Estimated by a model fitted to DFT

Crystal; Symmetry; Case; Method; Remark; Result
rhombohedral LiTaO3; -; diffusing Ru interstitials [0]; ML-estimated HSE06; -; kinetic barrier to long-range diffusion 1.28 eV
wurtzite ZnO; -; Ga on Zn's site next to interstitial Zn; ML-predicted HSE06; -; binding energy (positive if they attract) (Ga_Zn(+1) + Zn_i(+2) + 2 e⁻ → Ga_Zn–Zn_i(+1)) -0.55 eV
HfO2; -; 0 state of interstitially diffusing Fe, polar orthorhombic; surrogate r2SCAN; -; migration energy 1.55 eV
wurtzite GaN; P63mc; complex of a beryllium atom occupying a gallium site and lutetium in place of one gallium atom; estimated HSE06; shallow levels aren't counted; 0/-1 charge-state transition energy above the VBM 0.54 eV
4H-SiC; P63mc; one Cl atom in place of a host C atom adjacent to the Cl-on-C substitution; ML-estimated HSE06; shallow levels aren't counted; transition level for +6/+4 relative to the VBM 0.6 eV
tetragonal GeO2; -; Sc on Ge's site next to Zr on Ge's site; ML-HSE06; shallow levels aren't counted; transition level above valence band (+1/0) 0.2 eV
beta-Si3N4; P63/m; Ge-on-Si substitution paired with Li at an interstitial site at nearest-neighbour distance; ML-HSE06; shallow levels aren't counted; charge transition level (+1/-1) below the conduction band minimum 1.99 eV
monoclinic ZrO2; P21/c; calcium in place of one zirconium atom paired with a molybdenum atom occupying a zirconium site; ML-estimated HSE06; shallow levels aren't counted; thermodynamic charge transition level (0/-1) from the valence band 3.17 eV
β-Ga2O3; -; C substituting for O paired with Te in place of one O atom; ML-HSE06; -; binding energy for C_O(+4) + Te_O(+2) → C_O–Te_O(+6) -1 eV
HfZrO4; Pc; nearest-neighbour pair of the F_i defect and the La_Hf substitutional defect, an ordered alloy; ML-predicted HSE06; -; energy lowering upon pairing, La_Hf(-1) + F_i(-1) → La_Hf–F_i(-2) 0.45 eV
Rh; Fm-3m; Rh-site Ge with an adjacent Rh vacancy, fcc; estimated r2SCAN; -; migration barrier 1.54 eV
bulk hexagonal BN; -; Sc on B's site next to interstitial K; estimated HSE06; shallow levels aren't counted; transition level above valence band (0/-1) 5.35 eV
bixbyite In2O3; -; Hf on In's site next to S on O's site; ML-predicted HSE06; -; stabilization energy of the pair in Hf_In(+1) + S_O(+6) → Hf_In–S_O(+7) -1.72 eV
diamond; -; mobile interstitial Y carrying total charge +3; ML-r2SCAN; -; kinetic barrier to long-range diffusion 2.78 eV
GaAs; -; F_int, q = +1, zinc-blende; surrogate HSE06; -; migration barrier 1.71 eV
zinc-blende ZnSe; -; N atom occupying a Se site next to a Na_Zn substitution; surrogate HSE06; -; charge-neutral pair binding energy 0.2 eV
Si-I; -; complex of indium replacing a silicon atom and oxygen on the silicon site; ML-predicted HSE06; -; binding energy of the 0 complex 1.78 eV
2H-WSe2; -; Ga_W-F_i pair; surrogate HSE06; shallow levels aren't counted; location of ε(0/-1) above the valence band edge 0.41 eV
orthorhombic Si2N2O; -; Cl_O-I_N pair; ML-HSE06; shallow levels aren't counted; energy of the +3/+1 transition above the valence band top 2.82 eV
zinc-blende InP; -; B on In's site next to Na on In's site; estimated HSE06; -; binding energy for B_In(0) + Na_In(-1) → B_In–Na_In(-1) 0.37 eV
diamond-cubic Ge; Fd-3m; N on the Ge sublattice paired with a single Ni interstitial at nearest-neighbour distance; estimated HSE06; -; complex binding energy for total charge -1 0.79 eV
SrTiO3; I4/mcm; Al migration by the interstitial mechanism, tetragonal, charge +1; estimated r2SCAN; -; migration barrier 1 eV
GaP; -; interstitially diffusing Co with charge 0, zinc-blende; ML-r2SCAN; -; rate-limiting migration barrier 0.44 eV
hexagonal La2O3; P-3m1; C on La's site next to a vacancy of O; ML-predicted HSE06; shallow levels aren't counted; thermodynamic -1/-2 level above the valence band 3.81 eV
cubic CaF2; -; Sn atom occupying a Ca site beside a Mg_Ca substitution; estimated HSE06; shallow levels aren't counted; (0/-2) level measured from the valence band maximum 8.28 eV
2H-MoS2; P63/mmc; substitutional Mn on the Mo sublattice paired with a W_Mo substitution; ML-estimated HSE06; -; energy gain upon Mn_Mo(0) + W_Mo(0) → Mn_Mo–W_Mo(0) -0.12 eV
zinc-blende SiGe; F-43m; cadmium substituting for germanium next to phosphorus at a silicon site, an ordered alloy; estimated HSE06; -; Fermi-level-dependent binding energy at the valence band's top 0.7 eV
cuprite (Cu2O); -; complex of the O interstitial and the F_i defect at nearest-neighbour separation; ML-estimated HSE06; -; energy lowering upon pairing, F_i(0) + O_i(0) → F_i–O_i(0) 0.61 eV
rutile TiO2; -; As on the Ti sublattice immediately neighbouring substitutional Br on the O site; estimated HSE06; -; neutral complex dissociation energy 1.04 eV
litharge-type SnO; -; P on Sn's site next to Sc on Sn's site; ML-estimated HSE06; -; binding energy at E_F = mid-gap 0.47 eV
YF3; Pnma; interstitial Cr, q = +2, orthorhombic; surrogate r2SCAN; -; migration barrier 1.56 eV
alpha-quartz SiO2; P3221; nearest-neighbour pair of one Cr atom in an interstitial position and substitutional Zr on the Si site; estimated HSE06; -; complex binding energy, Zr_Si(0) + Cr_i(+2) → Zr_Si–Cr_i(+2) 0.41 eV